Surrogate-model predictions:

ML-r2SCAN+rVV10 run on LiTlO [Pmmn, No. 59] finished: hole effective mass along [001] = 1.6 m_0
ML-r2SCAN+rVV10 run on ZnSnSe2 [P3m1, No. 156] finished: hole effective mass along [001] = 0.6 m_0
ML-DFT-r2SCAN run on Ba4Ca3CdF16 [I4/mcm, No. 140] finished: hole effective mass along [001] = 10 m_0
ML-r2SCAN+rVV10 run on CaIn2P2 [R-3m, No. 166] finished: hole effective mass along [001] = 0.09 m_0
ML-r2SCAN+rVV10 run on Ba2YMgMn2Se6 [I41/a] finished: hole effective mass along [001] = 2.3 m_0
ML-r2SCAN+rVV10 run on Sr-gehlenite (Sr2Al2SiO7) [P-421m, No. 113] finished: hole effective mass along [001] = 6 m_0
ML-r2SCAN+rVV10 run on CsSb4F13 [I4/m, No. 87] finished: hole effective mass along [001] = 6 m_0
ML-r2SCAN+U run on ZnHgSnF6 [P-4, No. 81] finished: hole effective mass along [001] = 2.6 m_0